These calculated values have been blurred a little, so none is exact

When vacancy-mediated oxygen diffusion on the silicon sublattice in Si (-1 charge state, unpaired electrons: 1) is calculated with approximate DFT (r2SCAN) (remark: The program warned of excitonic_instability at the lowest form or on the highest hop, so an electronic state may not be the lowest; In HSE06 the form with 3 unpaired electrons is 0.09 eV lower, and its own barrier is 2.28 eV), the migration barrier (in all three dimensions) is 1.91 eV. We ran approximate DFT (r2SCAN) on diffusion of interstitial sulfur in tetragonal SrTiO3 (+2 charge state) and found that its migration barrier (in all three dimensions) is 1.25 eV. When Ca migration by the interstitial mechanism in InGaZnO4 [P2/m] (ordered crystalline, charge +2) is calculated with approximate DFT (r2SCAN), the migration barrier (along [0 1 0]) is 1.12 eV. We ran approximate DFT (r2SCAN) on vacancy-mediated carbon diffusion on the nitrogen sublattice in TiN and found that its migration barrier (in all three dimensions) is 4.35 eV.